Estimates, from a fitted model

Columns: ML-estimated band gap [electronvolts]; ML-estimated volume per atom [Å³]; ML-estimated thermal conductivity λ [W m⁻¹ K⁻¹]
La0.12Dy2.88Al0.5SiS7 = 2.60 20.9 1.03
Zn0.08Cd0.92Cu2SnS4 = 1.39 21.2 3.20
Ba4InTe6Tl = 1.53 37.3 0.494
NbCuSO = 0.98 13.75 3.59
CsEr0.8Ho0.2ZnSe3 (No. 63) = 2.49 29.4 0.87
Ag2GaSe2S (No. 9) = 1.56 23.6 0.295
KNdZnTe3 = 1.73 33.9 0.93
Na4SnS3 = 2.45 24.1 1.62
CuSeO4 (No. 13) = 2.68 12.40 3.42
LiSbCd (No. 129) = 0.62 24.0 2.90
Rb2TiBr4I2 = 1.22 35.6 0.450
LaGaSe3 = 1.71 25.6 0.92
NaScSiS4 = 2.81 21.7 1.83
Ti0.05SiB2.95 = 1.71 10.49 29.5
Cs6Ba2Cd9Se14 = 2.45 32.2 0.438
Zn3CrN4 = 1.73 11.51 14.9